Estimates, from a fitted model

ML-estimated highest optical mode frequency [THz]:
Br6Cs2Ge, 7.13
SnGeSe₄, 8.91
HfSiSe₄, 13.6
CsFePO₄F, 35.9
F, 33.2
Hf₀.₀₂Zr₀.₉₈SiO₄, 30.2
InSb₀.₉Bi₀.₁, 5.34
Fe₁.₀₅S₀.₀₅Te₀.₉₅, 8.29
Rb2SiC2N2O4, 55.2
Na₂Mn₃GaO₈, 20.6
Cs2La2Ti3O10 (I4/mmm), 25.8
AuPO (P6mm, #183), 27.8
Ca₂MgMoO₆ (P2₁/c, #14), 24.1
LiH₆AsO₆, 89.2
K₂Bi₂Ti₃O₁₀, 24.8
LaAsS₄, 13.2